Estimated by a model fitted to DFT

compound  space group  system  functional  result
cubic In2O3  -  substitutional Mo on the In sublattice paired with an extra, interstitial Mn atom  surrogate HSE06  binding energy at E_F = the host's own trapped hole's level -3.41 eV
SiGe, ordered as zinc blende (the real alloy is random)  -  nearest-neighbour pair of an interstitial H atom and S substituting for Si  ML-estimated HSE06  binding energy at E_F = mid-gap 1.14 eV
bixbyite Y2O3  -  Ba on Y's site next to a vacancy of Y  ML-estimated HSE06  energy lowering upon pairing, Ba_Y(-1) + v_Y(+1) → Ba_Y–v_Y(0) 1.38 eV
HfZrO4  Pc  substitutional Ba on the Hf sublattice paired with a H interstitial, an ordered alloy  ML-predicted HSE06  binding energy for E_F pinned at the conduction band's bottom 0.49 eV
wurtzite BeO  P63mc  nearest-neighbor pair of silicon replacing an oxygen atom and gallium at a beryllium site  estimated HSE06  binding energy (positive if they attract) (between neutral defects) 5.35 eV
hafnon (HfSiO4)  -  Al on Si's site next to Sb on Si's site  ML-predicted HSE06  binding energy (positive if they attract) (Al_Si(-1) + Sb_Si(+1) → Al_Si–Sb_Si(0)) 0.31 eV
β-Ga2O3  C2/m  complex of the V_O defect and a single K atom replacing Ga at nearest-neighbour separation  ML-predicted HSE06  binding energy (attraction positive) for K_Ga(0) + v_O(+2) → K_Ga–v_O(+2) 1.86 eV
Ge-I  -  Te on Ge's site next to interstitial C  ML-HSE06  binding energy, neutral complex from neutral partners 1.29 eV